Rough figures, taken from calculations and perturbed at random.

Checked the approximate r2SCAN+rVV10 with HSE06 band edges conduction offset (film less substrate) for P-3m1 Ba5Ta4O15(0001) on P63/mmc MoS2(0001) and got about 3.5 eV.
Using approximate r2SCAN+rVV10, we find that the work of separation for the MAX-phase Ti2AlN(0001)/trigonal Rb2PtC2(11-20) interface (remark: this method failed a lab check: work of separation) is 1.81 J/m².
As for orthorhombic antiperovskite Ba3GeO(010) with a cubic ZnS(100) overlayer, the valence offset (film less substrate) with approximate r2SCAN+rVV10 with HSE06 band edges comes out at -0.8 eV.
The approximate HSE06+SOC functional places the electron barrier from the first layer into the second for a GaAsSb (Sb fraction 0.125)/AlAs heterostructure on a (110) GaAs substrate at 0.08 eV.
For monolayer MoSSe stacked on monolayer WSi2N4 (remark: this method failed a lab check: barrier for holes), the hole barrier from the lower sheet into the upper at the approximate r2SCAN+rVV10 with HSE06 band edges level of theory is 0.1 eV.
For ReY/a-ZrO2 (remark: a learned potential made the glass), the approximate r²SCAN unrelaxed work of separation is 3.8 J/m².
Going by approximate r²SCAN, the segregation energy (from the interior of Ge) for aluminum occupying the germanium site at the interface of GaAs grown on (110)-oriented germanium (areal density 1.46 × 10¹⁴ cm⁻²) should be -0.21 eV.
Approximate r2SCAN with HSE06 band edges hole barrier for the interface between In and GaP(001) (remark: this method failed a lab check: a barrier's change between two contacts on one III–V crystal; this method failed a lab check: a barrier's change between two nitrides or other such compounds on Si or Ge): about 1.20 eV.
The approximate HSE value of the binding energy (positive if they attract) (between neutral defects) for Al substituting for Hf next to F substituting for O (Al_Hf–F_O) in HZO (HfZrO4) (Pc, no. 7, ordered alloy) is 4.6 eV.
Estimated binding energy (positive if they attract) (N_C(+1) + v_C(0) → N_C–v_C(+1)) for N substituting for C next to a C vacancy (N_C–V_C) in 4H-silicon carbide (P63mc, no. 186) (approximate r²SCAN): 0.36 eV.
The entry for Al incorporated on Ge or Si sites at the boundary between the Ge layer and the underlying Si(111) (areal density 1.95 × 10¹⁴ cm⁻²) records the approximate r²SCAN segregation energy (from the interior of Ge) as about 0.06 eV.
For thallium occupying the germanium site at the interface of GaAs grown on (110)-oriented germanium (areal density 1.46 × 10¹⁴ cm⁻²), the approximate r²SCAN energy relative to the main interface site (in place of Ge, in the fourth atomic layer of Ge) is about 0.1 eV.
Applied to Cc Cu2GeS3(010) on C2/c Lu2SiO5(20-1), approximate r2SCAN+rVV10 with HSE06 band edges gives the conduction offset (film less substrate) as about -1.59 eV.
If approximate r2SCAN (VASP, relaxed) is used for the Si0.5Ge0.5/amorphous Ti0.50(Si,Ge)0.50 interface (sample 4) with Ga in place of Si at site 1 of layer 2 (neighboring atoms: 3 Ge and 1 Si), the resulting shift of the electron barrier is about 0.1 eV.
The value we adopt for the approximate HSE06+SOC electron barrier from the first layer into the second of ZnS0.0625Te0.9375/MgS0.5Te0.5 on ZnTe(001) is 0.13 eV.
